Within ML-r²SCAN, 22Nb2O5–42.7HfO2–35.4ZrO2 glass (mol%) (remark: a learned potential made the glass) is found to have a static relative permittivity ε_r of 21.6. Within ML-r²SCAN, 47.8MgO–43.5SiO2–8.7Al2O3 glass (mol%) (remark: a learned potential made the glass) is found to have a static relative permittivity ε_r of 7.28. 66SiO2–22.3BaO–6.4Al2O3–5.3ZrO2 glass (mol%) was studied in ML-r²SCAN (remark: a learned potential made the glass), where its static relative permittivity ε_r equals 7.45. 75.4ZnO–14.3Ga2O3–10.3HfO2 glass (mol%) was studied in ML-r²SCAN (remark: a learned potential made the glass), where its static relative permittivity ε_r equals 13.3. 86Ta2O5–14Nb2O5 glass (mol%) was studied in ML-r²SCAN (remark: a learned potential made the glass), where its static relative permittivity ε_r equals 20.1. amorphous Si81Zr12Bi7 oxynitride with 77% N was studied in ML-r²SCAN (remark: a learned potential made the glass), where its static relative permittivity ε_r equals 10.7. Within ML-r²SCAN, 51.2In2O3–14Ga2O3–21.5ZnO–13.2SnO2 glass (mol%) (remark: a learned potential made the glass) is found to have a static relative permittivity ε_r of 15.2. amorphous Sn33Sb12S40Ta15 was studied in ML-r²SCAN (remark: a learned potential made the glass), where its static relative permittivity ε_r equals 28.1. Within ML-r²SCAN, amorphous P77Ta23 oxide (remark: a learned potential made the glass) is found to have a static relative permittivity ε_r of 7.9. Within ML-r²SCAN, 60B2O3–21.8Ga2O3–18.2SiO2 glass (mol%) (remark: a learned potential made the glass) is found to have a static relative permittivity ε_r of 4.88. amorphous Y93Ti7 oxynitride with 5% N was studied in ML-r²SCAN (remark: a learned potential made the glass), where its static relative permittivity ε_r equals 19.3. Within ML-r²SCAN, amorphous Hf62Ni38 oxide (remark: a learned potential made the glass) is found to have a static relative permittivity ε_r of 18.1.